Compound; Method; Remark; Density [g/cm³]
a-ZnO–In₂O₃–GeO₂ (69.8 mol% ZnO, 18.3 mol% In₂O₃, 11.8 mol% GeO₂); ML-r²SCAN+rVV10; a learned potential made the glass; 5.94
a-Si₀.₅₃Ca₀.₄₇O₁.₁₅N₀.₂₅; ML-r²SCAN+rVV10; a learned potential made the glass; 2.86
amorphous Zr₇₃Fe₂₇ alloy (at.%); ML-r2SCAN; a learned potential made the glass; 6.81
a-Ga₂O₃–SiO₂–HfO₂ (36.1 mol% Ga₂O₃, 40.8 mol% SiO₂, 23.1 mol% HfO₂); ML-r²SCAN+rVV10; a learned potential made the glass; 4.95
amorphous Fe₆₉Ta₂₂W₉ alloy (at.%); ML-r2SCAN; a learned potential made the glass; 11.72
a-HfO₂–Ta₂O₅–GeO₂–ZrO₂ (50.6 mol% HfO₂, 12.4 mol% Ta₂O₅, 19.1 mol% GeO₂, 18 mol% ZrO₂); ML-r²SCAN+rVV10; a learned potential made the glass; 7.56
amorphous Zr57Ti21Te19Al3 oxide; ML-r²SCAN+rVV10; a learned potential made the glass; 5.11
a-SrO–Al₂O₃–B₂O₃ (87.6 mol% SrO, 10.7 mol% Al₂O₃, 1.7 mol% B₂O₃); ML-r²SCAN+rVV10; a learned potential made the glass; 4.24
amorphous Co₇₆Ta₁₁Sr₇Si₆ alloy (at.%); ML-r2SCAN; a learned potential made the glass; 8.94
amorphous Ti51Ta49 oxynitride with 23% N; ML-r²SCAN+rVV10; a learned potential made the glass; 6.47
amorphous Pd53Zn25In22 oxide; ML-r²SCAN+rVV10; a learned potential made the glass; 6.29
amorphous Co67Ir23Ba10 oxide; ML-r²SCAN+rVV10; a learned potential made the glass; 6.61